According to ML-DFT (r2SCAN), the (112) surface of Y2WO6 (I41/acd) (from the bulk band edges) has an ionisation energy of 6.6 eV. According to ML-r²SCAN+U, a (0001)-oriented surface of trigonal SrMnWO6 (P-31c) (from the bulk band edges) has an ionisation energy of 4.5 eV. According to ML-DFT (r2SCAN), the (111) surface of LiTaFeGe (F-43m) (from the bulk band edges) has an ionisation energy of 3.4 eV. At the ML-hybrid DFT (HSE06) level, a (100)-oriented surface of monoclinic LaY3Sc4O12 (Pm) (from the bulk band edges) shows an ionisation energy of 6.7 eV. At the ML-hybrid DFT (HSE06) level, a (001)-oriented surface of monoclinic ReBr4 (P2/c) (from the bulk band edges) shows an ionisation energy of 7.0 eV. According to ML-hybrid DFT (HSE06), a (011)-oriented surface of orthorhombic Ba6V4P2O21 (Pnma) (from the bulk band edges) has an ionisation energy of 6.7 eV. At the ML-hybrid DFT (HSE06) level, the (0001) surface of W3S2O4 (P-6m2) (from the bulk band edges) shows an ionisation energy of 6.1 eV. At the ML-DFT (r2SCAN) level, a (211)-oriented surface of orthorhombic CaTa2O6 (Pmma) (from the bulk band edges) shows an ionisation energy of 7.1 eV. At the ML-hybrid DFT (HSE06) level, a (100)-oriented surface of cubic Ni(BrO3)2 (Pa-3) (from the bulk band edges) shows an ionisation energy of 9.0 eV. According to ML-r²SCAN+rVV10, a (0001)-oriented surface of rhombohedral PbS2 (R-3m) (from the bulk band edges) has an ionisation energy of 6.7 eV. According to ML-hybrid DFT (HSE06), a (131)-oriented surface of monoclinic EuSc5N6 (C2/m) (from the bulk band edges) has an ionisation energy of 4.0 eV. According to ML-r²SCAN+rVV10, the (10-10) surface of CsSc5Al2Hf2N10 (P-3m1) (from the bulk band edges) has an ionisation energy of 3.7 eV. According to ML-DFT (r2SCAN), a (101)-oriented surface of orthorhombic Na3ScSi2O7 (Pnma) (from the bulk band edges) has an ionisation energy of 5.6 eV. At the ML-hybrid DFT (HSE06) level, a (100)-oriented surface of monoclinic SrNiP2O7 (P2_1/c) (from the bulk band edges) shows an ionisation energy of 6.7 eV. At the ML-hybrid DFT (HSE06) level, the (10-11) surface of La6Mg2CuPb3O18 (R-3) (from the bulk band edges) shows an ionisation energy of 5.9 eV. According to ML-DFT (r2SCAN), a (112)-oriented surface of tetragonal KGdBr4 (I4_1/a) (from the bulk band edges) has an ionisation energy of 7.3 eV. According to ML-hybrid DFT (HSE06), a (001)-oriented surface of orthorhombic NaGaF4 (Cmcm) (from the bulk band edges) has an ionisation energy of 11.2 eV. At the ML-r²SCAN+U level, a (010)-oriented surface of monoclinic Th3Si12PbO32 (Cc) (from the bulk band edges) shows an ionisation energy of 8.3 eV. At the ML-DFT (r2SCAN) level, the (100) surface of ScVO4 (I41/amd) (from the bulk band edges) shows an ionisation energy of 8.2 eV. At the ML-hybrid DFT (HSE06) level, the (12-2) surface of Cs7SiAs7S15 (P1) (from the bulk band edges) shows an ionisation energy of 4.9 eV. According to ML-hybrid DFT (HSE06), the (21-30) surface of CuHfO3 (P63cm) (from the bulk band edges) has an ionisation energy of 6.8 eV. According to ML-hybrid DFT (HSE06), a (001)-oriented surface of monoclinic K3ScV2O8 (P2_1/m) (from the bulk band edges) has an ionisation energy of 7.2 eV. At the ML-hybrid DFT (HSE06) level, a (10-10)-oriented surface of rhombohedral H30C30S3N2Cl4O6 (R3) (from the bulk band edges) shows an ionisation energy of 6.2 eV. At the ML-DFT (r2SCAN) level, the (101) surface of GaNbO4 (Pnna) (from the bulk band edges) shows an ionisation energy of 7.4 eV. According to ML-r²SCAN+rVV10, the (001) surface of RhBO3 (P21/m) (from the bulk band edges) has an ionisation energy of 6.5 eV. According to ML-DFT (r2SCAN), a (001)-oriented surface of orthorhombic Ba2CePaO6 (P2_12_12) (from the bulk band edges) has an ionisation energy of 2.0 eV. According to ML-hybrid DFT (HSE06), a (110)-oriented surface of monoclinic SrZrSiO5 (C2/c) (from the bulk band edges) has an ionisation energy of 7.8 eV. At the ML-hybrid DFT (HSE06) level, the (001) surface of FeSe (P4/nmm) (from the bulk band edges) shows an ionisation energy of 5.5 eV. At the ML-hybrid DFT (HSE06) level, a (121)-oriented surface of orthorhombic ScSCl (Pmmn) (from the bulk band edges) shows an ionisation energy of 7.3 eV. According to ML-hybrid DFT (HSE06), a (001)-oriented surface of orthorhombic Ca3Al10Ni2O20 (Pnma) (from the bulk band edges) has an ionisation energy of 7.1 eV. According to ML-hybrid DFT (HSE06), a (10-1)-oriented surface of monoclinic RbNaMnO3 (C2/c) (from the bulk band edges) has an ionisation energy of 4.4 eV. At the ML-DFT (r2SCAN) level, the (10-4) surface of Na3V5O14 (P-1) (from the bulk band edges) shows an ionisation energy of 7.7 eV.